According to ML-r2SCAN, V3Fe2CuNi6 (P4/nmm) has an ωp of 3.2 eV.